Estimated by a model fitted to DFT

{"compound": "cubic GaP", "system": "defect pair of cadmium incorporated on the gallium sublattice and vanadium in an interstitial position", "method": "surrogate HSE06", "remark": "shallow levels aren't counted", "(0/1+) level's depth below the conduction band minimum [eV]": 1.21}
{"compound": "GaN", "space_group": "P63mc", "system": "Y migration by the interstitial mechanism, wurtzite, charge +3", "method": "ML-r²SCAN", "migration barrier [eV]": 1.54}
{"compound": "zincblende Si0.5Ge0.5", "system": "defect pair of gallium incorporated on the silicon sublattice and iron in an interstitial position, alloy with ordered site occupancy", "method": "ML-HSE06", "pairing energy for EF at the VBM (positive if bound) [eV]": 0.44}
{"compound": "β-Ga2O3", "space_group": "C2/m", "system": "Sb on Ga's site next to interstitial Ga", "method": "ML-predicted HSE06", "pairing energy for Sb_{Ga}⁰ + Ga_{i}¹⁺ ⇌ (Sb_{Ga}-Ga_{i})¹⁺ (positive if bound) [eV]": 0.63}
{"compound": "CdTe", "space_group": "F-43m", "system": "Pt migration by the interstitial mechanism, zinc-blende, charge 0", "method": "ML-estimated r²SCAN", "migration barrier [eV]": 0.68}
{"compound": "monoclinic HfO2", "space_group": "No. 14", "system": "defect pair of niobium incorporated on the hafnium sublattice and niobium incorporated on the hafnium sublattice", "method": "ML-HSE06", "pairing energy for Nb_{Hf}¹⁻ + Nb_{Hf}¹⁻ ⇌ (Nb_{Hf}-Nb_{Hf})²⁻ (positive if bound) [eV]": -0.09}
{"compound": "wurtzite ZnO", "system": "defect pair of arsenic incorporated on the oxygen sublattice and iodine incorporated on the oxygen sublattice", "method": "ML-HSE06", "pairing energy for neutral defects (positive if bound) [eV]": 1.53}
{"compound": "diamond cubic Si", "system": "defect pair of a substitutional aluminum atom and a substitutional oxygen atom", "method": "estimated HSE06", "pairing energy for Al_{Si}¹⁻ + O_{Si}¹⁺ ⇌ (Al_{Si}-O_{Si})⁰ (positive if bound) [eV]": 1.72}
{"compound": "ZnS", "space_group": "F-43m", "system": "Te migration by the vacancy mechanism, zinc-blende, on S's site, paired with a vacancy of S, charge +2", "method": "ML-predicted r²SCAN", "migration barrier [eV]": 2.06}
{"compound": "θ-Al2O3", "system": "defect pair of lanthanum incorporated on the aluminum sublattice and fluorine in an interstitial position", "method": "ML-predicted HSE06", "remark": "shallow levels aren't counted", "(1+/2+) level's depth below the conduction band minimum [eV]": 6.46}
{"compound": "Si2N2O", "space_group": "No. 36", "system": "defect pair of carbon incorporated on the nitrogen sublattice and gallium incorporated on the nitrogen sublattice", "method": "estimated HSE06", "pairing energy for C_{N}¹⁻ + Ga_{N}⁰ ⇌ (C_{N}-Ga_{N})¹⁻ (positive if bound) [eV]": 0.6}
{"compound": "wurtzite AlN", "system": "defect pair of chlorine incorporated on the nitrogen sublattice and titanium incorporated on the aluminum sublattice", "method": "ML-predicted HSE06", "pairing energy for Cl_{N}⁰ + Ti_{Al}¹⁻ ⇌ (Cl_{N}-Ti_{Al})¹⁻ (positive if bound) [eV]": 1.07}
{"compound": "InGaZnO4", "space_group": "No. 10", "system": "defect pair of tin incorporated on the gallium sublattice and tin incorporated on the zinc sublattice, alloy with ordered site occupancy", "method": "ML-predicted HSE06", "remark": "shallow levels aren't counted", "(2+/3+) level's depth below the conduction band minimum [eV]": 0.28}
{"compound": "ordered zincblende In0.5Ga0.5As", "space_group": "No. 115", "system": "interstitial iron (Fe_{i}) diffusion, q = 0", "method": "ML-estimated HSE06", "migration barrier [eV]": 0.33}
{"compound": "zinc-blende ZnSe", "space_group": "F-43m", "system": "Ta on Zn's site next to interstitial Cr", "method": "estimated HSE06", "pairing energy for EF at the CBM (positive if bound) [eV]": 0.59}
{"compound": "alpha-quartz SiO2", "space_group": "No. 154", "system": "defect pair of boron incorporated on the silicon sublattice and scandium incorporated on the silicon sublattice", "method": "estimated HSE06", "remark": "shallow levels aren't counted", "(0/1+) level relative to the valence band maximum [eV]": 0.38}
{"compound": "bromellite (BeO)", "system": "defect pair of fluorine incorporated on the oxygen sublattice and nitrogen incorporated on the oxygen sublattice", "method": "ML-HSE06", "remark": "shallow levels aren't counted", "(1+/2+) level relative to the valence band maximum [eV]": 0.62}
{"compound": "monoclinic ZrO2", "space_group": "P21/c", "system": "Sc on Zr's site next to interstitial Cr", "method": "estimated HSE06", "remark": "shallow levels aren't counted", "(1+/2+) level relative to the valence band maximum [eV]": 2.19}
{"compound": "zircon-type HfSiO4", "system": "defect pair of carbon incorporated on the silicon sublattice and rhenium incorporated on the hafnium sublattice", "method": "surrogate HSE06", "pairing energy for C_{Si}²⁻ + Re_{Hf}³⁻ ⇌ (C_{Si}-Re_{Hf})⁵⁻ (positive if bound) [eV]": -0.48}
{"compound": "bulk 2H-WS2", "space_group": "No. 194", "system": "interstitial molybdenum (Mo_{i}) diffusion, q = +1", "method": "estimated HSE06", "migration barrier [eV]": 1.34}
{"compound": "rutile GeO2", "system": "defect pair of silver incorporated on the germanium sublattice and titanium incorporated on the germanium sublattice", "method": "ML-predicted HSE06", "pairing energy for Ag_{Ge}¹⁻ + Ti_{Ge}⁰ ⇌ (Ag_{Ge}-Ti_{Ge})¹⁻ (positive if bound) [eV]": 0.3}
{"compound": "4H-SiC", "space_group": "No. 186", "system": "defect pair of selenium incorporated on the carbon sublattice and selenium incorporated on the silicon sublattice", "method": "ML-estimated HSE06", "pairing energy for neutral defects (positive if bound) [eV]": 1.4}
{"compound": "rutile TiO2", "space_group": "No. 136", "system": "interstitial palladium (Pd_{i}) diffusion, q = +4", "method": "ML-estimated r²SCAN", "migration barrier [eV]": 1.41}
{"compound": "diamond-cubic C", "space_group": "No. 227", "system": "v_{C}-mediated O_{C} diffusion, q = 0", "method": "estimated HSE06", "migration barrier [eV]": 6.7}